A fitted model's guesses for materials that may not exist (not first-principles results)

Calculations on an Al_i center in Pb2ScUS6 (P21/c, no. 14) with an ML model of the study of a defect (r2SCAN+rVV10, against HSE06's band edges) (remark: further charges may be stable) yield an E_f(defect) at E_F = (E_V + E_C)/2 for the most favorable chemical potentials of 0.94 eV. With ML-r2SCAN+rVV10 with HSE06 band edges, we obtain for a S_Se center in CsAsSe2 (Pbca, no. 61) (in the growth that favours it most) (remark: further charges may be stable) an energy of defect formation with the Fermi level at the gap centre of 0.07 eV. Calculations on a U_i center in HfUReMo2O14 (Cmm2, no. 35) (in the growth that favours it most) with ML-r2SCAN with HSE06 band edges (remark: further charges may be stable) yield an energy of defect formation with the Fermi level at the gap centre of 2.10 eV. Calculations on a Si_Ga center in Ho3GaBi8Mo4O24 (P-1, no. 2) (in the growth that favours it most) with ML-r2SCAN with HSE06 band edges (remark: further charges may be stable) yield an energy of defect formation with the Fermi level at the gap centre of 1.00 eV. Calculations on a Co_Mg center in olivine-type Mg2SiSe4 (in the growth that favours it most) with ML-r2SCAN with HSE06 band edges (remark: further charges may be stable) yield an energy of defect formation with the Fermi level at the gap centre of 0.35 eV. With an ML model of the study of a defect (r2SCAN, against HSE06's band edges, with one trapped carrier's self-interaction removed), we obtain for a Fe_i center in Al2SiTeO8 (Cc, no. 9) (remark: further charges may be stable) an E_f(defect) at E_F = (E_V + E_C)/2 for the most favorable chemical potentials of 2.52 eV. With ML-r2SCAN with HSE06 band edges, we obtain for Ga on La's site in LaGaO3 (R-3c) (in the growth that favours it most) (remark: further charges may be stable) an energy of defect formation with the Fermi level at the gap centre of 2.44 eV. With ML-r2SCAN with HSE06 band edges, we obtain for a Ti_Al center in LaAlO3 (R-3c, no. 167) (in the growth that favours it most) (remark: further charges may be stable) an energy of defect formation with the Fermi level at the gap centre of -0.64 eV. With an ML model of the study of a defect (r2SCAN, against HSE06's band edges), we obtain for Nb on W's site in Sr3WO6 (R-3) (remark: further charges may be stable) an E_f(defect) at E_F = (E_V + E_C)/2 for the most favorable chemical potentials of 0.32 eV. With ML-r2SCAN with HSE06 band edges, we obtain for interstitial In in GaInP2 (I-42d) (in the growth that favours it most) (remark: further charges may be stable) an energy of defect formation with the Fermi level at the gap centre of 3.58 eV. With ML-r2SCAN+rVV10 with HSE06 band edges, we obtain for a C_O center in P2O5 (Pnma, no. 62) (in the growth that favours it most) (remark: further charges may be stable) an energy of defect formation with the Fermi level at the gap centre of 3.91 eV. With ML-r2SCAN+rVV10 with HSE06 band edges, we obtain for a Ni_i center in Te (R-3, no. 148) (in the growth that favours it most) (remark: further charges may be stable) an energy of defect formation with the Fermi level at the gap centre of 1.09 eV. Calculations on a N_i center in Ca3ScN3 (P21/c, no. 14) (in the growth that favours it most) with ML-r2SCAN with HSE06 band edges (remark: further charges may be stable) yield an energy of defect formation with the Fermi level at the gap centre of 1.66 eV. Calculations on a F_O center in KNdO2 (C2/c, no. 15) (in the growth that favours it most) with ML-r2SCAN with HSE06 band edges (remark: further charges may be stable) yield an energy of defect formation with the Fermi level at the gap centre of -0.46 eV. Calculations on an Ag_Cd center in CdF2 (Fm-3m, no. 225) (in the growth that favours it most) with ML-r2SCAN with HSE06 band edges (remark: further charges may be stable) yield an energy of defect formation with the Fermi level at the gap centre of 0.76 eV. Calculations on a V_Ra center in Ra4La2Y3Bi3O15 (P-1, no. 2) (in the growth that favours it most) with ML-r2SCAN with HSE06 band edges (remark: further charges may be stable) yield an energy of defect formation with the Fermi level at the gap centre of 0.00 eV. With an ML model of the study of a defect (r2SCAN, against HSE06's band edges), we obtain for a Ge_i center in SrHfO3 (I4/mcm, no. 140) (remark: further charges may be stable) an E_f(defect) at E_F = (E_V + E_C)/2 for the most favorable chemical potentials of 4.70 eV. With ML-r2SCAN with HSE06 band edges, we obtain for a La_Ba center in K6BaCl8 (Fm-3m, no. 225) (in the growth that favours it most) (remark: further charges may be stable) an energy of defect formation with the Fermi level at the gap centre of -1.65 eV. Calculations on an Y_Sc center in YSc2In3Se6 (C2/m, no. 12) (in the growth that favours it most) with ML-r2SCAN+rVV10 with HSE06 band edges (remark: further charges may be stable) yield an energy of defect formation with the Fermi level at the gap centre of -0.01 eV. Calculations on a Cl_Se center in Cu2CdSiSe2S2 (C2, no. 5) (in the growth that favours it most) with ML-r2SCAN with HSE06 band edges (remark: further charges may be stable) yield an energy of defect formation with the Fermi level at the gap centre of 0.91 eV. With ML-r2SCAN+rVV10 with HSE06 band edges, we obtain for Pt on Cd's site in Cd7AlP16 (P1) (in the growth that favours it most) (remark: further charges may be stable) an energy of defect formation with the Fermi level at the gap centre of 1.92 eV. Calculations on a V_As center in GaCo2As3 (Cc, no. 9) (in the growth that favours it most) with ML-r2SCAN with HSE06 band edges (remark: further charges may be stable) yield an energy of defect formation with the Fermi level at the gap centre of 2.27 eV. With an ML model of the study of a defect (r2SCAN+rVV10, against HSE06's band edges, with one trapped carrier's self-interaction removed), we obtain for a N_Te center in Al2Te3 (P21/c, no. 14) (remark: further charges may be stable) an E_f(defect) at E_F = (E_V + E_C)/2 for the most favorable chemical potentials of 1.65 eV. With ML-r2SCAN with HSE06 band edges, we obtain for La on Al's site in La3Al5O12 (Ia-3d) (in the growth that favours it most) (remark: further charges may be stable) an energy of defect formation with the Fermi level at the gap centre of 2.48 eV.